# Output of a DFT surrogate

Formula  Space group  System  Method  Isotopically pure lattice thermal conductivity [W/(m K)]
Mg4MnS5  I-4  at 300 K  ML-r2SCAN+rVV10  18.7